ordered Y2PTe0.5Se0.5 (space group P2/m) / ML-r²SCAN+rVV10 / bare plasma frequency ωpl: 3.89 eV
ThCrN2I (space group P2_1/m) / ML-r²SCAN+rVV10 / effective mass of holes: 2.65 m₀
amorphous Sb0.43Se0.57 / an ML model of a learned potential / mass density ρm: 5.23 g/cm^3
Li2ZrN2 (space group P42/nmc) / ML-r²SCAN / shear modulus μ: 69 GPa
amorphous Si0.48Ba0.42Zr0.1O1.58 / ML-r²SCAN+rVV10 (remark: a learned potential made the glass) / material density: 4.22 g/cm^3
BeCdSiSnP4 (space group P21/m) / ML-r²SCAN+rVV10 / bulk modulus K: 79 GPa
barium orthotellurate (space group I4_1/a), (101) surface / ML-RPBE / RPBE adsorption energy of H: -0.17 eV
LaV2O6(IO3) (space group Pbcm), Zr on La's site / ML-r²SCAN with HSE06 band edges (remark: further charges may be stable) / transition level ε(+/0) measured from the VBM: 2.90 eV
Ta15Cs2O32 (space group P-1) / ML-r²SCAN / bulk modulus K: 91 GPa
ZnSiP (space group Cm) / ML-r²SCAN+rVV10 / E_form: -0.20 eV atom⁻¹
cubic Na(100) grown on tetragonal BaO2(110) / ML-r²SCAN+rVV10 (remark: this method failed a lab check) / work of separation (WoS): 0.79 J/m2
In11TlSi12Se36 (space group P321) / ML-HSE06+D3 / E_form: -0.57 eV atom⁻¹
Ta2ZnHg3O9 (space group C2) / ML-r²SCAN / CBM effective mass: 0.48 m₀
cubic Cu(100) on top of orthorhombic Si2CN4(100) / ML-r²SCAN+rVV10 with HSE06 band edges (remark: this method failed a lab check) / electron barrier height: 3.32 eV
Mn4RbO8 (space group P2_12_12_1) / ML-r²SCAN+U / shear modulus μ: 40.9 GPa
amorphous W77Sn17Zn6 oxide / ML-r²SCAN (remark: a learned potential made the glass) / dielectric constant κ (static): 10.8
ZrFe4Ir (space group C2), (20-1) surface / ML-PBEsol / work function Φ: 4.12 eV
Ga4NiRu3 (space group R-3m) / ML-r²SCAN / intrinsic resistivity at 300 K: 8.2 μΩ-cm
Ba6ZnCu2Pd9 (space group C2/m), (11-1) surface / ML-r²SCAN / work function Φ: 2.36 eV
ML Bi2Te3 contacted by VS2 / ML-r²SCAN+rVV10 / unrelaxed W_sep: 0.29 J/m2
ordered Cs2MgGa0.5Al0.5 (space group P-4m2) / ML-r²SCAN / estimated electronic band gap: 0.00 eV
Bi3Zn (space group C222) / ML-r²SCAN+rVV10 / bulk modulus K: 43.1 GPa
amorphous Ge0.54P0.05Te0.41 / ML-r²SCAN (remark: a learned potential made the glass) / dielectric constant κ (static): 30.4
Ga6AgZr (space group P4/mmm) / ML-r²SCAN / E_form: -0.17 eV atom⁻¹